Estimates, from a fitted model

For each compound: ML-estimated C44 [gigapascals]; ML-estimated rigidity modulus [GPa]
V5C2, 102, 111
Ca0.8Sr0.2CuO2, 37.8, 59
YTi, 32.0, 28.7
Na8Ti4H2Se11, 13.4, 12.5
Gd4Sn3 (I-43d, #220), 31.1, 33.6
AlNi2.91Co0.09, 125, 78
AlSe (P-6m2), 8.9, 18.1
Ge2Pb3O7, 21.1, 23.0